Approximate values: calculated results with some random noise added.

For tungsten substituting for indium adjacent to an interstitial hydrogen atom in bixbyite indium oxide (Ia-3, no. 206), the binding energy (positive if they attract) (between neutral defects) expected from approximate HSE06 is -0.6 eV.
Question: For a zinc vacancy defect adjacent to an interstitial hydrogen atom in IGZO (InGaZnO<sub>4</sub>) (P2/m, no. 10, ordered alloy) (remark: the host may rearrange around v_Zn(0)), what is the binding energy (positive if they attract) (between neutral defects) in approximate HSE06? Answer: about 3.81 eV.
Using approximate HSE06, we find that the binding energy (positive if they attract) (between neutral defects) for a substitutional magnesium dopant adjacent to a substitutional tin dopant in carbon (C) (Fd-3m, no. 227) is 5.57 eV.
The approximate HSE06 number for the binding energy (positive if they attract) (between neutral defects) of chlorine substituting for oxygen adjacent to an oxygen vacancy defect in monoclinic zirconia (P2<sub>1</sub>/c, no. 14) is about 0.22 eV.
The binding energy (positive if they attract) (between neutral defects) for Hf on Al's site next to a vacancy of La in rhombohedral LaAlO3 (R-3c) (remark: the host may rearrange around Hf_Al–v_La(0)), according to approximate HSE06, is about 4.93 eV.
Evaluating the binding energy (positive if they attract) (between neutral defects) for nitrogen substituting for phosphorus adjacent to an interstitial hydrogen atom in zinc-blende gallium phosphide (F-43m, no. 216) with approximate HSE06 gives about 1.58 eV.
For a system consisting of C on N's site next to P on Si's site in Si2N2O (Cmc21), the approximate HSE06 binding energy (positive if they attract) (between neutral defects) is 4.1 eV.
